Estimated by a model fitted to DFT

rhombohedral SbI<sub>3</sub>(0001) on top of trigonal Nd<sub>2</sub>O<sub>3</sub>(0001) | surrogate r2SCAN+rVV10 | work of separation: 0.31 J/m²
baddeleyite-structured ZrO<sub>2</sub>(111) covered by La(001) | surrogate r2SCAN+rVV10 (remark: this method failed a lab check: a work of adhesion's change between two substrates) | work of separation: 1.42 J/m²
cubic V<sub>3</sub>Sb(110) on top of cubic Th<sub>3</sub>P<sub>4</sub>(110) | surrogate r2SCAN+rVV10 (remark: this method failed a lab check: work of separation) | work of separation: 3.85 J/m²
Pnma Co2Si(100) on R-3m RbTmO2(10-14) | surrogate r2SCAN+rVV10 (remark: this method failed a lab check: work of separation) | work of separation: 1.83 J/m²